Estimated by a model fitted to DFT

compound, theory, remark, W_sep [J m⁻²]
Al(001) on BaF2(110) (fluorite structure), surrogate r2SCAN+rVV10, this method failed a lab check: a work of adhesion's change between two substrates, 0.5
Fm-3m ZrC(100) on R-3c LaAlO3(01-12), surrogate r2SCAN+rVV10, this method failed a lab check: work of separation, 1.1
polar orthorhombic ZrO₂ (100) covered by cubic RbI (100), surrogate r2SCAN+rVV10, -, 0.4
film of Mg (0001) on SrF₂ (111), surrogate r2SCAN+rVV10, this method failed a lab check: a work of adhesion's change between two substrates, 0.3
cubic Cu₃NbS₄ (110) covered by rhombohedral MnTiO₃ (01-12), surrogate r2SCAN+rVV10, -, 0.7
hcp Er (10-10) covered by cubic YZn (111), surrogate r2SCAN+rVV10, -, 2.4
film of AgMg (110) on BeAl₂O₄ (100), surrogate r2SCAN+rVV10, this method failed a lab check: a work of adhesion's change between two substrates, 2
Pm-3m Ti3InN(100) on Cmcm Hf3AlN(021), surrogate r2SCAN+rVV10, -, 3.7